| crystal | symmetry | case | method | result |
|---|---|---|---|---|
| Ba14Sc3In3O4 | P42/mmc | (102) surface | ML-RPBE | DFT-RPBE adsorption energy E$_{ads}$ of N -1.69 eV |
| Fe$_{4}$W$_{2}$C(100) slab | #59 | - | ML-r2SCAN | chlorine adsorption energy calculated with the r²SCAN functional -1.95 eV |
| Bi$_{2}$Ni$_{2}$MnS(010) slab | #2 | - | an ML model of the study of adsorption in HSE06+D4 (starting from r2SCAN's structures) | O* adsorption energy ΔE$_{ads}$ (hybrid DFT, HSE06+D4) 0.99 eV |
| FeSc(111) slab | #221 | - | an ML model of the study of adsorption in HSE06 (starting from r2SCAN's structures) | HSE06 ΔE$_{ads}$(N) -2.27 eV |
| Ba2SbO5 | Pnma | (001) surface | an ML model of the study of adsorption in HSE06 (starting from r2SCAN's structures) | HSE06 ΔE$_{ads}$(O) 2.91 eV |
| NiPt$_{3}$Pr(100) slab | #99 | - | ML-RPBE | DFT-RPBE adsorption energy E$_{ads}$ of H -0.61 eV |
| AmBO3 | R-3c | (10-14) surface | an ML model of the study of adsorption in HSE06 (starting from r2SCAN's structures) | HSE06 ΔE$_{ads}$(H) -0.03 eV |
| Bi$_{2}$Ag$_{3}$Pd$_{4}$(0001) slab | #164 | - | ML-RPBE | DFT-RPBE adsorption energy E$_{ads}$ of O 2.07 eV |
| Na2Y5B8 | P-3m1 | (01-11) surface | an ML model of the study of adsorption in HSE06 (starting from r2SCAN's structures) | ΔE$_{ads}$(CO) at the HSE06 level -2.16 eV |
| PtCu$_{5}$BaO$_{7}$(001) slab | #10 | - | an ML model of the study of adsorption in HSE06 (starting from r2SCAN's structures) | HSE06 ΔE$_{ads}$(H) -0.47 eV |
| TiV2Mo | P2/m | (100) surface | ML-RPBE | DFT-RPBE adsorption energy E$_{ads}$ of H -0.83 eV |
| Zn$_{2}$SrS$_{3}$(010) slab | #71 | - | an ML model of the study of adsorption in HSE06+D4 (starting from r2SCAN's structures) | S* adsorption energy ΔE$_{ads}$ (hybrid DFT, HSE06+D4) 0.54 eV |